ML-r2SCAN gives K2HgGeS4 (P-3m1, no. 164) an E_form of -0.83 eV/atom.
ML-r2SCAN+rVV10 gives a-Mg–Te–Se (10 at.% Mg, 82 at.% Te and 8 at.% Se) (remark: a learned potential made the glass) a Young's modulus (Y) of 20.8 GPa.
ML-r2SCAN+rVV10 gives a-InSnAlOx (In:Sn:Al = 43:30:27) (remark: a learned potential made the glass) an energy of formation of -2.13 eV/atom.
ML-r2SCAN+D3 predicts that a-Ga–Si–As–Te–Se (7 at.% Ga, 17 at.% Si, 29 at.% As, 22 at.% Te and 25 at.% Se) (remark: a learned potential made the glass) has a ΔEf of -0.11 eV/atom.
ML-r2SCAN gives Ba2Tb3Ti3Cd3In4Ga4 (P3, no. 143) a plasma frequency of 1.87 eV.
ML-r2SCAN+rVV10 gives Fe and Ir on each other's sites in FeInIrS5 (P3m1) (charge: 0) a site-exchange energy for two neighboring atoms of -0.03 eV.
ML-r2SCAN+rVV10 predicts that the (2 1 0) face of PbSi3 (P-4m2, no. 115) has an electron work function of 4.48 eV.
ML-r2SCAN and r2SCAN+rVV10 gives BaAg2SnTe4 (P-1, no. 2) a high-frequency dielectric constant ε∞ of 9.9.
ML-r2SCAN predicts that Ca2Ti3PbO9 (P1, no. 1) has a total (electronic + ionic) dielectric constant of 85.
ML-r2SCAN+rVV10 with HSE06 band edges gives a hexagonal Hf (0001) contact on cubic CdS (110) (remark: this method failed a lab check) an electron barrier height of -0.15 eV.
ML-r2SCAN and r2SCAN+rVV10 predicts that KBaBr3 (P3_121, no. 152) has a total (electronic + ionic) dielectric constant of 6.50.
ML-r2SCANh predicts that CuInHfS3 (P2_1/m, no. 11) has a high-frequency dielectric constant ε∞ of 8.1.
ML-r2SCAN predicts that V2Fe12Cu3Pd8Pt4 (I4/mmm, no. 139) has an E_form of -0.19 eV/atom.
ML-r2SCAN+rVV10 with HSE06 band edges gives Na (110) bonded to NaCl (110) (rock salt structure) an electron barrier height of 1.21 eV.
ML-DD-RSH-CAM predicts that a N_O center in Ag2VO2(AsO4) (P-1, no. 2) (remark: further charges may be stable) has an acceptor ionization energy (0/1−) of 2.15 eV.
ML-r2SCAN+rVV10 with HSE06 band edges gives an Ag_I center in ReI3 (P2_1/m, no. 11) (remark: further charges may be stable) a charge-state transition level (1+/0) referenced to the VBM of 0.41 eV.
ML-r2SCAN gives Ra3FeWNpO9 (P4mm, no. 99) a bulk elastic modulus of 125 GPa.
ML-r2SCAN predicts that CaNb(LaO3)2 (R-3, no. 148) has a shear modulus of 52 GPa.
ML-r2SCAN predicts that Zn3FeGaO6 (R3m, no. 160) has a high-frequency dielectric constant ε∞ of 4.54.
ML-r2SCAN+rVV10 predicts that a neutral V_Zn center in ZnI3 (C2, no. 5) (Zn-rich growth conditions) has a formation energy of 2.47 eV.
an ML model of a dielectric-dependent hybrid+SOC gives β-AlGaO3/β-Al1.5In0.5O3 on β-In0.25Ga1.75O3(−201) (remark: this method failed a lab check) an electron barrier from β-AlGaO3 into β-Al1.5In0.5O3 of 0.26 eV.
ML-r2SCAN predicts that the (1 1 1) face of ordered Cs3AsTe0.5Se1.5S2 (P2_1/m, no. 11) has a specific surface energy of 0.16 J/m².
ML-r2SCAN+rVV10 predicts that amorphous silicon strontium magnesium oxide (Sr/(Si+Sr+Mg) = 0.16, Mg/(Si+Sr+Mg) = 0.05) (remark: a learned potential made the glass) has a Young's modulus (Y) of 64 GPa.
ML-HSE06 predicts that a-Si–As (19 at.% Si and 81 at.% As) (remark: a learned potential made the glass) has a predicted bandgap without tail states of 1.87 eV.
ML-r2SCAN gives the (0001) face of Co2Ni2AlSb6 (R3m, no. 160) a meta-GGA (r2SCAN) adsorption energy for *H of 0.02 eV.
ML-r2SCAN+rVV10 gives Si2Sb2Te5Mo (P3_1, no. 144) (temperature: 300) an average lattice thermal conductivity κL at 300 K without isotope scattering (Boltzmann transport equation, r2SCAN) of 4.2 W m⁻¹ K⁻¹.
ML-r2SCAN+rVV10 predicts that Cd14GeSe16 (I-42m, no. 121) has an E_form of -0.66 eV/atom.
ML-r2SCAN with HSE06 band edges gives Li on Mg's site in MgCN2 (P63/mmc) (in the growth that favours it most) (remark: further charges may be stable) a defect formation energy at mid-gap of 0.92 eV.
ML-r2SCAN predicts that the (1 1 0) face of Mg2OS (I-42d, no. 122) (from the bulk band edges) has a valence band maximum below the vacuum level of 6.17 eV.
ML-HSE06+SOC gives a GaSb/In0.375Ga0.625As0.125Sb0.875 heterostructure, coherently strained to (110)-oriented InP (remark: this method failed a lab check) an electron barrier from GaSb into In0.375Ga0.625As0.125Sb0.875 of -0.25 eV.
ML-r2SCAN+U predicts that YCr7Ga8Bi16O48 (P2_1/c, no. 14) has a bulk elastic modulus of 135 GPa.
ML-r2SCAN predicts that Ba6Au5P (F222, no. 22) has an E_form of -0.87 eV/atom.